crystal  symmetry  case  theory  remark  result
CaMg₂₁As₂N₁₄  P1̄  temperature: 300  ML-r2SCAN+rVV10  -  mean lattice thermal conductivity with one isotope of each element at 300 K by the Boltzmann equation in r2SCAN 4.1 W/(m K)
a-Si₀.₅₃Sr₀.₄₇OxNy (N/(N+O) = 0.39)  -  -  ML-HSE06  a learned potential made the glass  estimated gap with tail states 3.65 eV
Li₂(OH)I  Pnma  O-site F (F_O), in the growth environment that most promotes this defect  ML-r2SCAN with HSE06 band edges  further charges may be stable  formation energy with Fermi level in mid gap 2.86 eV
YHo₂Co₃O₉  P2₁/c  -  ML-r2SCAN+U  without LO-TO splitting  top optical phonon 688 cm⁻¹
a-Hf₀.₄Al₀.₃₄Si₀.₂₆OxNy (N/(N+O) = 0.5)  -  -  ML-r2SCAN+rVV10  a learned potential made the glass  density 6.24 g/cm³
BaRaLaTlF₈  Cc  -  ML-r2SCAN  -  hole mass 6.7 m_e
a-Al₀.₆₂Si₀.₂₅Y₀.₁₃O₁.₆₂₅  -  -  ML-HSE06  a learned potential made the glass  estimated gap with tail states 5.50 eV
Si(SeO₄)₂  C2/c  (1 1 0)-oriented surface  ML-r2SCAN+rVV10  -  surface energy 0.18 J/m²
MgZnSe2  Pna21  Li on Zn's site  ML-r2SCAN+rVV10 with HSE06 band edges  further charges may be stable  transition level above valence band (0/-1) 0.58 eV
amorphous As oxynitride with 35% N  -  -  ML-HSE06  a learned potential made the glass  estimated gap with tail states 3.16 eV
BaRh₂Cu  R3m  -  ML-r2SCAN  -  estimated band gap 0.00 eV
amorphous La86Bi14 oxide  -  -  ML-r2SCAN with HSE06's shift  a learned potential made the glass; this method failed a lab check  estimated Tauc gap 3.66 eV